Task: estimate the ML-r2SCAN+rVV10 result for P4/nmm BaHCl(001) on R-3m Bi2Te2S(0001) (remark: this method failed a lab check).
Answer: interface separation energy 0.2 J m-2

Q: What does ML-r2SCAN+rVV10 give for AlAs(110) with an OsAl2(001) overlayer (remark: this method failed a lab check)?
A: The interface separation energy is 1.6 J m-2.

Task: estimate the ML-r2SCAN+rVV10 result for Ta5N6(10-10) with a Nb2Se3(10-1) overlayer (remark: this method failed a lab check).
Answer: interface separation energy 1.9 J m-2

Task: estimate the ML-r2SCAN+rVV10 result for ZnIn2Te4(100) with a Ba2SnO4(001) overlayer (remark: this method failed a lab check).
Answer: interface separation energy 0.2 J m-2

Task: estimate the ML-r2SCAN+rVV10 result for SiO2(101) [I-42d] with a Li(110) overlayer (remark: this method failed a lab check).
Answer: interface separation energy 2.8 J m-2

Task: estimate the ML-r2SCAN+rVV10 result for LaScO3(100) with a LuRh2(110) overlayer (remark: this method failed a lab check).
Answer: interface separation energy 2.3 J m-2

Q: What does ML-r2SCAN+rVV10 give for P-3m1 Nd2O2Se(0001) on Pmn21 Cu2HgSiSe4(010) (remark: this method failed a lab check)?
A: The interface separation energy is 0.5 J m-2.

Q: What does ML-r2SCAN+rVV10 give for B(11-20) with a MgTa2O6(100) overlayer (remark: this method failed a lab check)?
A: The interface separation energy is 2.1 J m-2.

Q: What does ML-r2SCAN+rVV10 give for SrTiO3(110) with a RbTbSe2(0001) overlayer, lattice match 2 (remark: this method failed a lab check)?
A: The interface separation energy is 0.3 J m-2.

Task: estimate the ML-r2SCAN+rVV10 result for Fm-3m Ag(110) on Fm-3m NaCl(100) (remark: this method failed a lab check).
Answer: interface separation energy 0.4 J m-2

Task: estimate the ML-r2SCAN+rVV10 result for R-3m Ca2PI(10-14) on F-43m LiAlSi(100) (remark: this method failed a lab check).
Answer: interface separation energy 1.0 J m-2

Task: estimate the ML-r2SCAN+rVV10 result for Rb2Se3(110) with a CuSe2(010) overlayer (remark: this method failed a lab check).
Answer: interface separation energy 0.3 J m-2

Q: What does ML-r2SCAN+rVV10 give for BaTe3(100) with a BaSiO3(001) overlayer (remark: this method failed a lab check)?
A: The interface separation energy is 0.3 J m-2.

Q: What does ML-r2SCAN+rVV10 give for ZnSnSb2(101) with a La2Zr2O7(110) overlayer (remark: this method failed a lab check)?
A: The interface separation energy is 0.5 J m-2.

Task: estimate the ML-r2SCAN+rVV10 result for Pm-3m HoTl(111) on R-3m TlBiS2(0001) (remark: this method failed a lab check).
Answer: interface separation energy 1.9 J m-2

Q: What does ML-r2SCAN+rVV10 give for KPrS2(0001) with a MgS(100) overlayer (remark: this method failed a lab check)?
A: The interface separation energy is 0.1 J m-2.

Task: estimate the ML-r2SCAN+rVV10 result for PbTe(100) with an Ag2BaSnSe4(001) overlayer (remark: this method failed a lab check).
Answer: interface separation energy 0.4 J m-2

Task: estimate the ML-r2SCAN+rVV10 result for Mo2N(001) with a Sn(100) overlayer (remark: this method failed a lab check).
Answer: interface separation energy 2.2 J m-2

Task: estimate the ML-r2SCAN+rVV10 result for BaSb2O6(10-11) with a TiGe2(111) overlayer (remark: this method failed a lab check).
Answer: interface separation energy 1.2 J m-2

Task: estimate the ML-r2SCAN+rVV10 result for TiSi2(010) [Cmcm] with a VNi3(101) overlayer, lattice match 2 (remark: this method failed a lab check).
Answer: interface separation energy 5.3 J m-2

Task: estimate the ML-r2SCAN+rVV10 result for Ba2Bi2O5(100) with a Cr2AlC(0001) overlayer (remark: this method failed a lab check).
Answer: interface separation energy 2.0 J m-2

Q: What does ML-r2SCAN+rVV10 give for Fm-3m Ca(111) on Pnma Ca2GeO4(010) (remark: this method failed a lab check)?
A: The interface separation energy is 1.4 J m-2.

Q: What does ML-r2SCAN+rVV10 give for Ca3GeO(110) with an Y2Ge2O7(100) overlayer (remark: this method failed a lab check)?
A: The interface separation energy is 2.3 J m-2.

Q: What does ML-r2SCAN+rVV10 give for CaTiO3(001) with a ZrSi2(001) overlayer (remark: this method failed a lab check)?
A: The interface separation energy is 1.4 J m-2.

Task: estimate the ML-r2SCAN+rVV10 result for ZrSe2(0001) with a V2O5(001) overlayer (remark: this method failed a lab check).
Answer: interface separation energy 0.2 J m-2

Task: estimate the ML-r2SCAN+rVV10 result for RbTmO2(0001) with a BaCl2(001) overlayer (remark: this method failed a lab check).
Answer: interface separation energy 0.3 J m-2

Q: What does ML-r2SCAN+rVV10 give for La2O2S(01-11) with a TiN(100) overlayer (remark: this method failed a lab check)?
A: The interface separation energy is 0.8 J m-2.

Q: What does ML-r2SCAN+rVV10 give for AuSn4(001) with a RuO2(110) overlayer, lattice match 4 (remark: this method failed a lab check)?
A: The interface separation energy is 1.6 J m-2.

Q: What does ML-r2SCAN+rVV10 give for Au(111) with a SnF3(111) overlayer (remark: this method failed a lab check)?
A: The interface separation energy is 0.5 J m-2.

Task: estimate the ML-r2SCAN+rVV10 result for Pm-3m MgAu(110) on Pm-3m SrTiO3(110) (remark: this method failed a lab check).
Answer: interface separation energy 1.4 J m-2

Task: estimate the ML-r2SCAN+rVV10 result for Pnma Ca2Si(001) on I4/mcm Ba3TiS5(001) (remark: this method failed a lab check).
Answer: interface separation energy 1.0 J m-2

Task: estimate the ML-r2SCAN+rVV10 result for Fm-3m NiSi2(111) on Pnma Pt3Ge2(100), fit 2 (remark: this method failed a lab check).
Answer: interface separation energy 2.9 J m-2